These calculated values have been blurred a little, so none is exact.

Approximate r2SCAN+rVV10 with HSE06 band edges predicts the valence band offset of BaWO4 with respect to ZnAs2 for I41/a BaWO4(001) on P21/c ZnAs2(100) to be -4.72 eV.
Based on approximate r2SCAN+rVV10 with HSE06 band edges, the valence band offset of InGaAs2 with respect to CuInTe2 for InGaAs2(100) [zincblende (110)] on a CuInTe2(001) substrate is estimated at -0.40 eV.
In the approximate DFT-r2SCAN description of a substitutional arsenic dopant neighboring a substitutional phosphorus dopant in diamond (C), the lowest obtained energy ΔE_min at 2.52 Å defect spacing and charge +2, measured from the closest-pair configuration is about -2.2 eV.
Note on ruthenium-vacancy-assisted migration of ruthenium-site nickel in Ru: energy of vacancy formation with approximate DFT-r2SCAN is about 2.6 eV.
Based on approximate DFT-HSE06, the (6-/4-) CTL below the CBM for a substitutional boron impurity at the beryllium site neighboring a substitutional lithium impurity at the beryllium site in wurtzite BeO (P63mc, #186) (remark: some electrons of B_Be–Li_Be(-4) may be the host's own; B_Be–Li_Be(-4) may not be converged; B_Be–Li_Be(-6) can rearrange into a lower defect; some electrons of B_Be–Li_Be(-6) may be the host's own; B_Be–Li_Be(-6) may not be converged) is estimated at about 0.0 eV.
The approximate DFT-r2SCAN prediction for the 3D migration energy Em (upper bound) of nitrogen hopping between interstitial positions in bulk 2H-WSe2 (neutral charge state, unpaired electrons: 1) is about 3.4 eV.
Method: approximate DFT-HSE06; property: [0 1 0] migration barrier; structure: Pt migration by the interstitial mechanism in Ga2O3 (C2/m, β-phase, charge +2); value: about 1.58 eV.
Approximate HSE06 with spin–orbit coupling | the interface of SiGe (Ge fraction 0.1875) with Si grown on Si0.8125Ge0.1875(110) | valence band offset of Si0.8125Ge0.1875 with respect to Si | 0.15 eV
For a system consisting of YAg on top of Si(110) (remark: this method failed its lab check), the approximate r2SCAN with HSE06 band edges φBn is about -0.07 eV.
With exchange and correlation described by approximate DFT-HSE06, the (-/0) CTL below the CBM for a substitutional hafnium impurity at the aluminum site neighboring a substitutional zinc impurity at the aluminum site in α-Al2O3 (R-3c, #167) is about 0.72 eV.
Approximate DFT-r2SCAN impurity energy at the interface relative to the Si interior for an interfacial Ga_Ge or Ga_Si defect in the Ge/Si(001) heterostructure (1.69 × 10¹⁴ atoms per square centimeter): -0.47 eV.
Within the approximate PBE0 approximation, the (3-/2-) CTL above the VBM for a substitutional lithium impurity at the aluminum site neighboring a substitutional zinc impurity at the aluminum site in AlN takes the value 3.45 eV.
Approximate DFT-HSE06 E(solute at interface) − E(solute in bulk In0.25Ga0.75N) for the In0.25Ga0.75N/GaN(0001) heterojunction with an interfacial Cl interstitial (2.85 × 10¹⁴ atoms per square centimeter): -0.34 eV.
